These calculated values have been blurred a little, so none is exact

Formula  Space group  Case  Theory  Remark  Distance of the 0/-1 level below the conduction band [eV]
wurtzite GaN  P63mc  B on Ga's site next to a vacancy of Ga  approximate HSE06  B_Ga–v_Ga can rearrange into a lower defect  1.76